formula  space group  case  method  result
Ag5YBa2O6  C2/m, #12  neutral silver monovacancy, Ag-rich  ML-r²SCAN  defect formation energy 0.94 eV
Al2Ag2SeS3  C2, #5  (Ag_Al + Al_Ag) defect complex, charge: 0  ML-r²SCAN  energy to exchange two nearby atoms 1.91 eV